| Crystal | Space group | Case | Method | Remark | Result |
|---|---|---|---|---|---|
| Al0.875Ga0.125Sb/GaAs0.6875Sb0.3125 on GaSb(001) | - | - | ML-HSE06 + SOC | this method failed a lab check | conduction-band offset (GaAs$_{0.6875}$Sb$_{0.3125}$ minus Al$_{0.875}$Ga$_{0.125}$Sb) -1.06 eV |
| amorphous Sb$_{0.22}$Te$_{0.08}$Se$_{0.66}$S$_{0.04}$ | - | - | ML-r2SCAN+rVV10 | a learned potential made the glass | ΔE$_{form}$ -0.05 eV/atom |
| amorphous Ge$_{0.2}$Si$_{0.58}$Te$_{0.22}$ | - | - | ML-r2SCAN with HSE06's shift | a learned potential made the glass; this method failed a lab check | estimated E$_{g}$ (Tauc) 0.84 eV |
| film of Au (111) on PtSe$_{2}$ (0001), coincidence cell 2 | - | - | ML-r2SCAN+rVV10 | this method failed a lab check | W$_{sep}$ 0.89 J/m^2 |
| amorphous silicon zirconium oxynitride (Zr/(Si+Zr) = 0.39, N/(N+O) = 0.09) | - | - | ML-r2SCAN with HSE06's shift | a learned potential made the glass; this method failed a lab check | estimated E$_{g}$ (Tauc) 4.83 eV |
| Cr2FeN | P63/mmc | neutral Fe vacancy, Fe-rich | ML-r²SCAN | - | formation energy E$_{f}$ 0.94 eV |
| ZnWO$_{4}$ (010)/MgSb$_{2}$O$_{6}$ (100) heterojunction | - | - | ML-r2SCAN+rVV10 with HSE06 band edges | - | valence-band offset (ZnWO$_{4}$ minus MgSb$_{2}$O$_{6}$) 0.66 eV |
| amorphous Si$_{0.49}$Mg$_{0.46}$P$_{0.05}$O$_{1.56}$ | - | - | ML-r2SCAN+rVV10 | a learned potential made the glass | mass per unit volume 2.70 g/cm3 |